Crystal & Space group & System & Method & Remark & Result \\
\hline
B$_{4}$RuYb & Pbam & neutral missing Yb atom, Yb-rich & ML-r2SCAN & - & E$_{f}$ 4.10 eV \\
Zr3Au on AlGaN2(0001) & - & - & ML-r2SCAN & - & areal energy density of the interface -0.39 J/m2 \\
Mg(0001) on ZrO2-ended BaZrO3(001) (cubic perovskite structure) & - & - & ML-r²SCAN+rVV10 with HSE06 band edges & - & n-SBH 0.62 eV \\
In0.6875Al0.3125As0.75Sb0.25/In0.125Al0.1875Ga0.6875Sb on GaSb(001) & - & - & ML-HSE06 + spin-orbit coupling & this method failed a lab check & electron barrier from the first layer into the second layer 0.58 eV \\
NiSi$_{2}$ (111)–monolayer ZrSe$_{3}$ interface & - & - & ML-r²SCAN+rVV10 & - & unrelaxed work of adhesion 0.99 J/m2 \\
film of BaF$_{2}$ (110) on BiOBr (001) & - & - & ML-r²SCAN+rVV10 with HSE06 band edges & - & hole barrier from the film into the substrate -0.57 eV \\
Al5Bi5Te3Se2Br20 & R3m & (01-15) surface & ML-r²SCAN+rVV10 & - & specific surface energy 0.23 J/m2 \\
As$_{2}$Cd$_{2}$S$_{2}$Sr$_{3}$ & P$\bar{1}$ & neutral missing S atom, S-rich & ML-r²SCAN+rVV10 & - & E$_{f}$ 5.00 eV \\
P63/mmc Mg(0001) on Pm-3m HoIn(110) & - & - & ML-r²SCAN+rVV10 & this method failed a lab check & separation work 1.50 J/m2 \\
Fm-3m Au(111) on Pm-3m MgAu(111) & - & - & ML-r²SCAN+rVV10 & this method failed a lab check & separation work 2.26 J/m2 \\
bilayer VO(OH)2 & - & - & ML-r²SCAN+rVV10 & this method failed a lab check & interfacial work of separation 0.933 J/m2 \\
Hf$_{2}$N (dihafnium nitride) & I4$_{1}$/amd & (1 0 0)-oriented surface & ML-PBEsol & - & WF 3.30 eV \\